Surrogate-model predictions

{"compound": "ZrRu(100) [Pm3̄m] covered by Cu₁₅Si₄(100) [I4̄3d]", "method": "estimated r²SCAN+rVV10", "work of separation [J m-2]": 3.98}
{"compound": "Nb(110)/Co2Si-structured Ni₂Si(101)", "method": "estimated r²SCAN+rVV10", "remark": "this method has passed no lab check, and failed one on pairs that react", "work of separation [J m-2]": 4.43}
{"compound": "ZrSi₂(001) [Cmcm] covered by ScB₂(101̄1) [P6/mmm]", "method": "estimated r²SCAN+rVV10", "work of separation [J m-2]": 2.85}
{"compound": "Fd-3m LaNi2(111) on Pm-3m ErMg(100)", "method": "estimated r²SCAN+rVV10", "work of separation [J m-2]": 2.37}
{"compound": "Ta₃Al₂C(100) [P4₁32] covered by Al(110) [Fm3̄m]", "method": "estimated r²SCAN+rVV10", "work of separation [J m-2]": 3.51}
{"compound": "CsAgO(110) [I4/m] covered by Pd₄Se(100) [P4̄2₁c]", "method": "estimated r²SCAN+rVV10", "remark": "this method failed a lab check: work of separation", "work of separation [J m-2]": 1.12}
{"compound": "Ag(001)/tungsten carbide-structured MoC(101̄0)", "method": "estimated r²SCAN+rVV10", "remark": "this method has passed no lab check, and failed one on pairs that react", "work of separation [J m-2]": 2.56}
{"compound": "Fm-3m CoSi2(111) on Fm-3m Pt(100)", "method": "estimated r²SCAN+rVV10", "work of separation [J m-2]": 4.5}